# Output of a DFT surrogate

Ni6TiO8 in Cmmm
functional: ML-r²SCAN+U
estimated least direct gap: 2.94 eV